Crystal  Space group  Functional  Result
orthorhombic CaZnSiO4  Cmcm, No. 63  ML-HSE06  predicted band gap 4.9 eV
a-Si0.68Ta0.21Ti0.11O1.075N0.687  -  an ML model of a learned potential  density 4.0 g/cm³